Predictions of a model fitted to DFT for real and hypothetical materials (not simulated directly)

Within ML-r2SCAN+rVV10, a bilayer of P2Se (remark: this method failed a lab check) is found to have a work of separation of 0.308 J/m². a bilayer of CrS2 was studied in ML-r2SCAN+rVV10 (remark: this method failed a lab check), where its work of separation equals 0.387 J/m². a bilayer of BiS2O5(OH) was studied in ML-r2SCAN+rVV10 (remark: this method failed a lab check), where its work of separation equals 0.319 J/m². Within ML-r2SCAN+rVV10, a bilayer of SeP2S6 (remark: this method failed a lab check) is found to have a work of separation of 0.240 J/m². bilayer LaPSe4 was studied in ML-r2SCAN+rVV10 (remark: this method failed a lab check), where its work of separation equals 0.251 J/m². Within ML-r2SCAN+rVV10, a bilayer of ZnIn2Se4 (remark: this method failed a lab check) is found to have a work of separation of 0.340 J/m². a bilayer of In2S3 was studied in ML-r2SCAN+rVV10 (remark: this method failed a lab check), where its work of separation equals 0.311 J/m². Within ML-r2SCAN+rVV10, a bilayer of MoNiTeO6 (remark: this method failed a lab check) is found to have a work of separation of 0.522 J/m². a bilayer of InAgTe3 was studied in ML-r2SCAN+rVV10 (remark: this method failed a lab check), where its work of separation equals 0.342 J/m². Within ML-r2SCAN+rVV10, bilayer Zn2Al2Te5 (remark: this method failed a lab check) is found to have a work of separation of 0.265 J/m². Within ML-r2SCAN+rVV10, a bilayer of MoGa2P4 (remark: this method failed a lab check) is found to have a work of separation of 0.373 J/m². Within ML-r2SCAN+rVV10, a bilayer of Ni2BiTe2 (remark: this method failed a lab check) is found to have a work of separation of 0.443 J/m².